Machine-learning estimates, not calculations

monoclinic HfO2, Cr at an interstitial site as a nearest neighbour of Sc at a site normally held by Hf
functional: ML-predicted HSE06
remark: shallow levels aren't counted
ε(+3/+2) above the valence band maximum: 1.38 eV

crystalline InGaZnO4, with Ga and Zn ordered in rows, Lu on the Ga sublattice as a nearest neighbour of a vacancy left by a missing O atom
functional: surrogate HSE06
binding energy associated with Lu_Ga(0) + v_O(0) → Lu_Ga–v_O(0): -0.03 eV

α-Al2O3, C on O's site next to Na on Al's site
functional: surrogate HSE06
fixed-charge binding energy for C_O(-1) + Na_Al(-2) → C_O–Na_Al(-3): -1.23 eV

wurtzite ZnO, In atom occupying a Zn site next to a F interstitial
functional: surrogate HSE06
remark: shallow levels aren't counted
+1/0 level, VBM-referenced: 0.02 eV

4H-SiC in P63mc, C on Si's site next to Sb on C's site
functional: ML-HSE06
remark: shallow levels aren't counted
transition level above valence band (0/-1): 3.13 eV

α-quartz SiO2, Fe atom occupying a Si site beside F on the O site
functional: ML-HSE06
remark: shallow levels aren't counted
+1/0 level relative to the VBM: 0.8 eV

SiGe, ordered as zinc blende (the real alloy is random), single Pt atom replacing Ge as a nearest neighbour of one As atom in place of a host Si atom
functional: ML-HSE06
charge-conserving binding energy for As_Si(+1) + Pt_Ge(0) → As_Si–Pt_Ge(+1): 0.42 eV

rock-salt TiN, substitutional F on the Ti sublattice diffusing with a Ti vacancy
functional: ML-r2SCAN
diffusion barrier: 3.39 eV

TiO2 in I41/amd, migration of interstitial Ge, anatase, charge 0
functional: ML-estimated r2SCAN
hopping barrier for long-range diffusion: 1.05 eV

ZnS in F-43m, diffusing Hf interstitials in charge state +3, zinc-blende
functional: estimated r2SCAN
rate-limiting migration barrier: 1.39 eV

rhombohedral perovskite LaAlO3, In substituting for La and the Fe interstitial on neighbouring sites
functional: estimated HSE06
remark: shallow levels aren't counted
(+3/+2) level measured from the valence band maximum: 1.49 eV

bixbyite In2O3, As_O-F_O complex
functional: ML-HSE06
binding energy (positive if they attract) (Fermi level at mid-gap): -0.62 eV

GaAs in F-43m, mobile interstitial Fe in charge state +2, zinc-blende
functional: surrogate r2SCAN
activation energy for migration: 0.61 eV

monoclinic ZrO2, Al_Zr-Cr_i pair
functional: ML-predicted HSE06
neutral binding energy: 4.04 eV

cuprite Cu2O, magnesium on the copper site next to a Mo_Cu substitution
functional: ML-estimated HSE06
neutral binding energy: 0.49 eV

wurtzite GaN in P63mc, Li_Ga-Y_Ga complex
functional: estimated HSE06
binding energy for E_F pinned at the conduction band's bottom: 0.16 eV

A-La2O3, Si on the La sublattice in the first coordination shell of Ni at an interstitial site
functional: ML-HSE06
remark: shallow levels aren't counted
transition level above valence band (+2/+1): 2.73 eV

BAs in F-43m, K migration by the vacancy mechanism, zinc-blende, on B's site, paired with a vacancy of B, charge -3
functional: ML-predicted HSE06
activation energy for migration: 3.92 eV

ZrSiO4 in I41/amd, In migration by the interstitial mechanism, zircon-type, charge +3
functional: surrogate r2SCAN
rate-limiting migration barrier: 0.37 eV

2H-MoS2 in P63/mmc, Fe_Mo-P_Mo pair
functional: ML-estimated HSE06
binding energy for Fe_Mo(0) + P_Mo(-1) → Fe_Mo–P_Mo(-1): -0.05 eV

quartz-type GeO2, single Zr atom replacing Ge with Fe substituting for Ge as its nearest neighbour
functional: estimated HSE06
pair binding energy at total charge -1: 0.18 eV

diamond cubic Si in Fd-3m, one Mn atom in an interstitial position and an interstitial Cu atom on neighbouring sites
functional: surrogate HSE06
remark: shallow levels aren't counted
transition level below conduction band (+1/0): 0.44 eV

wurtzite AlN, Cd substituting Al and migrating via a Al vacancy, q = -4
functional: surrogate r2SCAN
kinetic barrier to long-range diffusion: 2.4 eV

germanium, complex of a boron atom occupying a germanium site and a Co_i interstitial
functional: surrogate HSE06
binding energy, neutral complex from neutral partners: 1.14 eV